Estimates for ideal, clean interfaces

compound	theory	remark	work of separation [J/m²]
LaRu₂(110) (Fd3̄m)/BiOF(001) (P4/nmm)	ML-r²SCAN+rVV10	this method failed a lab check: work of separation	1.4
P-3m1 MgI2(0001) on I4/mmm La2O2Te(101)	ML-r²SCAN+rVV10	-	0.24
P63/mmc Nb4AlC3(0001) on Fm-3m PrH2(110)	ML-r²SCAN+rVV10	-	2.21
Fm-3m HfC(100) on I4/m Nb5Te4(110)	ML-r²SCAN+rVV10	-	0.87
In(110) (I4/mmm)/Bi(0001) (R3̄m)	ML-r²SCAN+rVV10	-	0.54
WC(101̄0) (P6̄m2)/CoSn(101̄0) (P6/mmm)	ML-r²SCAN+rVV10	-	3.63
ZrTe(101̄1) (P6̄m2)/Cu₂SiS₃(010) (Cc)	ML-r²SCAN+rVV10	this method failed a lab check: work of separation	1.88
NiGe(101) (Pnma)/YSF(0001) (P6₃/mmc)	ML-r²SCAN+rVV10	this method failed a lab check: work of separation	0.54